Surrogate-model predictions

We ran ML-estimated hybrid DFT (HSE06) on an Y-on-Hf substitution paired with a Hf self-interstitial in monoclinic hafnia and found that its E$_{bind}$ for neutral defects (positive if bound) is 4.94 eV. When Cr interstitial migration in θ-aluminum oxide (+2 charge state) is calculated with surrogate DFT (r2SCAN), the migration barrier is 0.75 eV. When vacancy-assisted diffusion of substitutional Fe on Ti sites in anatase titania (neutral) is calculated with ML-predicted DFT (r2SCAN), the migration barrier is 2.28 eV. When an Ag-on-Sc substitution paired with a Sc vacancy in cubic scandia is calculated with ML-estimated hybrid DFT (HSE06) (remark: shallow levels aren't counted), the (-/0) acceptor level below the conduction band is 4.2 eV. We ran ML-predicted hybrid DFT (HSE06) on a Hf-on-Ga substitution paired with a Si-on-Ga substitution in GaP (gallium(III) phosphide) and found that its E$_{bind}$ for neutral defects (positive if bound) is -0.21 eV. We ran ML-DFT (r2SCAN) on vacancy-assisted diffusion of substitutional Mg on Si sites in C54 titanium disilicide and found that its migration barrier is 1.17 eV. We ran ML-estimated hybrid DFT (HSE06) on a Na-on-Si substitution paired with Be in an interstitial position in α-quartz silicon dioxide (remark: shallow levels aren't counted) and found that its (3-/-) transition level above the valence band is 6.63 eV. We ran ML-predicted hybrid DFT (HSE06) on an Ag-on-Zr substitution paired with C in an interstitial position in m-zirconium dioxide (remark: shallow levels aren't counted) and found that its (3-/2-) triple acceptor level above the valence band is 3.87 eV. When In on Ge's site next to La on Ge's site in α-quartz GeO2 (P3121) is calculated with ML-predicted hybrid DFT (HSE06), the E$_{bind}$ for neutral defects (positive if bound) is 1.4 eV. When an Al-on-Zn substitution paired with a N-on-O substitution in ZnO (zinc(II) oxide) is calculated with ML-hybrid DFT (HSE06), the E$_{bind}$ for Al$_\text{Zn}$ (q = +1) + N$_\text{O}$ (q = -1) ⇌ (Al$_\text{Zn}$-N$_\text{O}$) (q = 0) (positive if bound) is 0.85 eV. We ran surrogate hybrid DFT (HSE06) on a substitutional Ge impurity paired with a substitutional P impurity in Si (silicon) and found that its E$_{bind}$ for neutral defects (positive if bound) is -0.01 eV. We ran surrogate hybrid DFT (HSE06) on a Be-on-In substitution paired with a C-on-O substitution in bixbyite indium(III) oxide (Ia$\bar{3}$) and found that its E$_{bind}$ for Be$_\text{In}$ (q = -1) + C$_\text{O}$ (q = +6) ⇌ (Be$_\text{In}$-C$_\text{O}$) (q = +5) (positive if bound) is 4.24 eV. We ran estimated hybrid DFT (HSE06) on Fe in an interstitial position paired with K in an interstitial position in zircon-type ZrSiO$_{4}$ and found that its E$_{bind}$ for Fe$_\text{i}$ (q = 0) + K$_\text{i}$ (q = -1) ⇌ (Fe$_\text{i}$-K$_\text{i}$) (q = -1) (positive if bound) is 0.59 eV. We ran ML-hybrid DFT (HSE06) on an As-on-N substitution paired with a Ge-on-Al substitution in AlN (aluminum nitride) (remark: shallow levels aren't counted) and found that its (2+/3+) triple donor level above the valence band is 0.04 eV. When a Ti-on-Zr substitution paired with Fe in an interstitial position in monoclinic ordered Hf$_{0.5}$Zr$_{0.5}$O$_{2}$ (Pc) (an ordered alloy) is calculated with ML-hybrid DFT (HSE06) (remark: shallow levels aren't counted), the (2-/-) double acceptor level above the valence band is 5 eV. We ran estimated hybrid DFT (HSE06) on a Cd-on-Si substitution paired with a Li-on-Si substitution in 4H-silicon carbide (P6$_{3}$mc) (remark: shallow levels aren't counted) and found that its (0/+) donor level above the valence band is 0.16 eV.